Rough figures, taken from calculations and perturbed at random.

With the approximate r2SCAN (VASP, relaxed) functional, the electron injection barrier shift for Sb substituting for Ge in plane 4 (site 5, 3 Ge and 1 Si neighbors) at the a-Ti0.50(Si,Ge)0.50/Si0.5Ge0.5 interface, wide sample 6 works out to -0.36 eV.
For B substituting for Si in the amorphous Ti0.50(Si,Ge)0.50 film of a contact to Si0.5Ge0.5 (sample 4, site 8, 6 Ti and 2 Si neighbors), the electron injection barrier shift expected from approximate HSE06+SOC is about -0.1 eV.
Our approximate r2SCAN (VASP, unrelaxed) estimate of the electron injection barrier shift for sample 14 of the contact of amorphous Ti0.50Si0.50 on silicon with Si replaced by S at plane 2, site 1 (4 Si neighbours) is about -0.2 eV.
The predicted electron injection barrier shift for sample 10 of silicon contacted by amorphous Ti0.50Si0.50 with the Si atom at site 2 of plane 1 (adjacent to 2 Ti and 2 Si) replaced by Al, using approximate r2SCAN (VASP, relaxed, k points: 3), is about 0.21 eV.
Turning to B substituting for Si in atomic plane 2 of the interface between amorphous Ti0.50(Si,Ge)0.50 and Si0.5Ge0.5 (site 1, coordinated by 1 Ge and 3 Si, sample 13), the approximate HSE06+SOC electron injection barrier shift amounts to 0.1 eV.
Approximate HSE06+SOC puts the electron injection barrier shift for the P_Si defect with 1 Ge and 3 Si in its coordination shell at site 3 in plane 5 of the Si0.5Ge0.5/a-Ti0.50(Si,Ge)0.50 junction (wide sample 3) at -0.4 eV.
In approximate r2SCAN (VASP, relaxed), the electron injection barrier shift associated with sample 3 of the contact of amorphous Ni0.50Si0.50 on silicon with Si replaced by C at plane 3, site 1 (4 Si neighbours) is about 0.0 eV.
Q: What is the approximate r2SCAN (VASP, relaxed) electron injection barrier shift for Si-site selenium within amorphous Ti0.50(Si,Ge)0.50 contacting Si0.5Ge0.5 (site 20 of wide sample 9, neighbouring atoms: 6 Ti, 1 Si)? A: about 0.00 eV.
Approximate HSE06+SOC puts the electron injection barrier shift for Ga substituting for Si in atomic plane 2 of the interface between amorphous Ti0.50(Si,Ge)0.50 and Si0.5Ge0.5 (site 1, coordinated by 3 Ge and 1 Si, sample 4) at 0.39 eV.
Density functional theory with approximate r2SCAN (Ansatz, on VASP's structure) puts the electron injection barrier shift for As substituting for Ge in plane 4 (site 6, 2 Ge and 2 Si neighbors) at the a-Ti0.50(Si,Ge)0.50/Si0.5Ge0.5 interface, wide sample 6 at about -0.44 eV.
Note on C for Ge in plane 1 (site 3, with 4 Ti, 2 Ge and 1 Si as neighbours) at a contact of amorphous Ti0.50(Si,Ge)0.50 on Si0.5Ge0.5, sample 4: electron injection barrier shift with approximate HSE06+SOC is about -0.11 eV.
Based on approximate r2SCAN (VASP, unrelaxed, k points: 4), the electron injection barrier shift for sample 14 of the contact of amorphous Ti0.50Si0.50 on silicon with Si replaced by P at plane 3, site 4 (4 Si neighbours) is estimated at -0.3 eV.
